Neural-network predictions for known or invented materials (not calculations)

Within ML-r2SCAN+rVV10, R-3m RbLuS2(0001) on P-43m Cu3VSe4(100) (remark: this method failed a lab check) is found to have a work of separation of 0.7 J/m².

Within ML-r2SCAN+rVV10, Ba2PCl(10-14) [R-3m] grown on Pd3Te2(110) [Cmcm], coincidence cell 3 (remark: this method failed a lab check) is found to have a work of separation of 1.3 J/m².

Within ML-r2SCAN+rVV10, InP(110) [F-43m] grown on Ni2Si(001) [Pnma] (remark: this method failed a lab check) is found to have a work of separation of 2.1 J/m².

I4/mmm In(110) on P213 RuGe(100) was studied in ML-r2SCAN+rVV10 (remark: this method failed a lab check), where its work of separation equals 2.2 J/m².

WN(0001) [P-6m2] grown on Cu2CdSiS4(110) [Pmn21] was studied in ML-r2SCAN+rVV10 (remark: this method failed a lab check), where its work of separation equals 2.2 J/m².

Within ML-r2SCAN+rVV10, TaN(100) [Fm-3m] grown on LuIr2(110) [Fd-3m] (remark: this method failed a lab check) is found to have a work of separation of 3.5 J/m².

IrO2(100) [P42/mnm] grown on TlBiTe2(10-14) [R-3m] was studied in ML-r2SCAN+rVV10 (remark: this method failed a lab check), where its work of separation equals 1.5 J/m².

Within ML-r2SCAN+rVV10, Fm-3m Rh(100) on C2/m Ta2Te3(20-1) (remark: this method failed a lab check) is found to have a work of separation of 1.8 J/m².

Within ML-r2SCAN+rVV10, Pnma SrRuO3(100) on I41/amd TbVO4(100) (remark: this method failed a lab check) is found to have a work of separation of 1.7 J/m².

Within ML-r2SCAN+rVV10, BaTiO3(110) [P4mm] grown on SrF2(110) [Fm-3m], coincidence cell 2 (remark: this method failed a lab check) is found to have a work of separation of 1.0 J/m².

I4/mmm In(001) on Fm-3m TmN(100) was studied in ML-r2SCAN+rVV10 (remark: this method failed a lab check), where its work of separation equals 1.0 J/m².

BaGeO3(001) [P212121] grown on ThOS(001) [P4/nmm] was studied in ML-r2SCAN+rVV10 (remark: this method failed a lab check), where its work of separation equals 0.6 J/m².

Within ML-r2SCAN+rVV10, CuAu(001) [P4/mmm] grown on ZrO2(100) [P42/nmc], coincidence cell 4 (remark: this method failed a lab check) is found to have a work of separation of 1.5 J/m².

Within ML-r2SCAN+rVV10, Yb(111) [Fm-3m] grown on BiVO4(11-1) [C2/c] (remark: this method failed a lab check) is found to have a work of separation of 3.5 J/m².

YbIn(110) [Pm-3m] grown on SnCoSb(110) [F-43m] was studied in ML-r2SCAN+rVV10 (remark: this method failed a lab check), where its work of separation equals 2.0 J/m².

Within ML-r2SCAN+rVV10, Al2O3(01-12) [R-3c] grown on Lu2WO6(101) [P2/c], coincidence cell 3 (remark: this method failed a lab check) is found to have a work of separation of 2.3 J/m².